Surrogate-model predictions for known or invented materials:

| Crystal | Space group | System | Theory | Remark | Result |
|---|---|---|---|---|---|
| film of FeSn on AlGaN$_2$(0001) | - | - | ML-DFT-r2SCAN | - | specific interfacial energy 1.80 J m⁻² |
| rubidium hexafluorotitanate(IV) (Rb$_2$TiF$_6$) | P$\bar{3}$m1 | (10$\bar{1}$0) facet, from the bulk band edges | ML-DFT-r2SCAN | - | ionisation energy 7.76 eV |
| amorphous Ta70Al30 oxide | - | - | ML-r²SCAN+rVV10 | a learned potential made the glass | Young's modulus 96 GPa |
| amorphous Si84Zr16 oxide | - | - | ML-DFT-r2SCAN | a learned potential made the glass | dielectric constant κ (static) 5.02 |
| Tl$_2$HgO$_2$ | C2/m | - | ML-DFT-r2SCAN | - | E$_f$ -0.62 eV atom⁻¹ |
| HfGa on amorphous HfO2 | - | - | ML-DFT-r2SCAN | a learned potential made the glass; this method failed a lab check | effective work function 3.65 eV |
| Sr$_2$CaMoO$_6$ | Pmmn | - | ML-HSE06 with spin-orbit coupling where it matters, over all directions | - | m$_e$* 1.13 m_0 |
| F impurity in Cu at T = 500 K | - | - | ML-DFT-r2SCAN | - | segregation free energy at grain boundaries (ΔF$_{seg}$) -0.97 eV |